Machine-learning estimates, not calculations

| Crystal | Method | Work of separation per unit area [J/m2] |
|---|---|---|
| tetragonal magnesium silicon arsenide (110)/chalcopyrite magnesium germanium phosphide (110) | surrogate r2SCAN+rVV10 | 1.69 |
| Fm-3m LaSb(100) on Pm-3m PrCd(111) | surrogate r2SCAN+rVV10 | 1.32 |
| fcc copper(100)/cubic LaMg2(100) | surrogate r2SCAN+rVV10 | 2.45 |
| cubic YPt3(111)/orthorhombic Ru5Si3(100) | surrogate r2SCAN+rVV10 | 3.98 |